Machine-learning estimates, not calculations

compound	symmetry	case	theory	remark	result
α-quartz SiO₂	-	Si-site vacancy adjacent to a Mg atom occupying a Si lattice site	surrogate HSE06 hybrid DFT	-	binding energy Eb (> 0 is attractive) for Mg_Si²⁻ + V_Si³⁻ ⇌ (Mg_Si-V_Si)⁵⁻ -2.24 eV
4H-SiC	-	interstitial F atom adjacent to an interstitial Cl atom	ML-predicted HSE06 hybrid DFT	-	binding energy Eb (> 0 is attractive) for Clᵢ⁺ + Fᵢ⁺ ⇌ (Clᵢ-Fᵢ)²⁺ 0.62 eV
beta-Ga2O3	C2/m	Al on Ga's site next to Mo on Ga's site	surrogate HSE06 hybrid DFT	shallow levels aren't counted	trap level Et − Ev (+/0) 3.13 eV
m-HfO₂	-	B atom occupying a Hf lattice site adjacent to an As atom occupying an O lattice site	ML-HSE06 hybrid DFT	-	binding energy Eb (> 0 is attractive) for n-type limit, EF = Ec 0.95 eV
Si	-	substitutional Cu atom adjacent to a substitutional Ag atom	ML-estimated HSE06 hybrid DFT	-	binding energy Eb (> 0 is attractive) for Ag_Si⁻ + Cu_Si⁻ ⇌ (Ag_Si-Cu_Si)²⁻ 1.55 eV
monoclinic ZrO₂	-	Sb atom occupying a Zr lattice site adjacent to a Cl atom occupying an O lattice site	surrogate HSE06 hybrid DFT	-	binding energy Eb (> 0 is attractive) for Cl_O⁺ + Sb_Zr⁻ ⇌ (Cl_O-Sb_Zr)⁰ 0.58 eV
GaN	-	Coᵢ migration, +3 charge state	ML-predicted r2SCAN meta-GGA	-	migration barrier 2.2 eV